Formula & Space group & Functional & Highest plasma frequency [eV] \\
\hline
LaMg4Ge2PdAu7 & P4/nmm & ML-r2SCAN & 5.3 \\
ScCo6Ga6 & Cccm & ML-r2SCAN & 2.9 \\
Sc3Mg9Ti2 & Immm & ML-r2SCAN & 2.6 \\
GaCuMg4As & P4/mmm & ML-r2SCAN & 5.4 \\
arsenolamprite (As) & - & ML-r²SCAN+rVV10 & 0.9 \\
BiGa4Zn & C2/m & ML-r2SCAN & 5.4 \\
Sr4Sn3In & I4/mmm & ML-r2SCAN & 4.5 \\
Sn6Co4Hf & I-42m & ML-r2SCAN & 3.0 \\
Al5Cu2Sc & Immm & ML-r2SCAN & 5.2 \\
Sn3Pt12Pd & P4/mmm & ML-r2SCAN & 3.2 \\
La4InAgPt6 & Imm2 & ML-r2SCAN & 3.5 \\
Ca4Ba3 & P4/mnc & ML-r2SCAN & 1.7 \\
W2Cu3Ir4 & C2/m & ML-r2SCAN & 4.9 \\
CuLa4 & I4/m & ML-r2SCAN & 3.3 \\
BiTi2 & Cmcm & ML-r2SCAN & 2.5 \\
V2AgCo9 & Fdd2 & ML-r2SCAN & 3.4 \\
Co2GeIr2Ru & C2 & ML-r2SCAN & 3.5 \\
Ca2Sc5O12 & C2/m & ML-r²SCAN+U & 1.1 \\
SnHf2Ho2 & P42/mnm & ML-r2SCAN & 2.5 \\
AgSnRh2 & P4/mmm & ML-r2SCAN & 5.2 \\
LaGaSi & Pmma & ML-r2SCAN & 3.2 \\
Ir2Ni4Sc2N & I4/mmm & ML-r2SCAN & 3.4 \\
PdOsMo & C2/m & ML-r2SCAN & 6.2 \\
Ca2In3Au2 & C2/m & ML-r2SCAN & 5.5 \\